ZnGa3Cu2SnS7 (space group #2), substitutional nitrogen on the sulfur site (N_{S})
functional: ML-DD-RSH-CAM
remark: further charges may be stable
transition level above valence band (0/-1): 0.58 eV

ErWO4Br (space group P-1), Er on Br's site
functional: ML-DD-RSH-CAM
remark: further charges may be stable; 4f levels left out
transition level above valence band (0/-1): 4.13 eV